Surrogate-model predictions

With ML-HSE06, we obtain for the Mn_C-N_i complex in 4H-SiC a binding energy (positive if they attract) (Mn_C(-1) + N_i(-1) → Mn_C–N_i(-2)) of 0.56 eV.
With ML-estimated r2SCAN, we obtain for Sc_Si with a neighbouring V_Si in charge state -1 in silicon a rate-limiting migration barrier of 2.07 eV.
With ML-predicted HSE06, we obtain for the Be_Hf-Ta_Hf pair in monoclinic HfO2 an association energy for Be_Hf(-2) + Ta_Hf(+1) → Be_Hf–Ta_Hf(-1) of 0.74 eV.
With ML-predicted HSE06, we obtain for the first-neighbour pair formed by one Ag atom in place of a host Cu atom and a single H interstitial in cuprite Cu2O a binding energy (positive if they attract) (Ag_Cu(0) + H_i(-1) → Ag_Cu–H_i(-1)) of 0.22 eV.
Calculations on mobile interstitial Zr with charge +2 in GaN (wurtzite) with surrogate r2SCAN yield a rate-limiting migration barrier of 1.62 eV.
With surrogate HSE06, we obtain for Cl on As's site next to O on As's site in zinc-blende GaAs a binding energy (positive if they attract) (Cl_As(0) + O_As(-1) → Cl_As–O_As(-1)) of 0.67 eV.
With ML-predicted HSE06, we obtain for the B_In substitutional defect in the first coordination shell of Fe at a site normally held by In in bixbyite In2O3 a binding energy (positive if they attract) (B_In(0) + Fe_In(-1) → B_In–Fe_In(-1)) of 0.04 eV.
Calculations on the 1NN complex of a single In atom replacing Ge with Te at a site normally held by Ge in germanium with estimated HSE06 yield a binding energy (positive if they attract) (In_Ge(-1) + Te_Ge(+2) → In_Ge–Te_Ge(+1)) of 0.89 eV.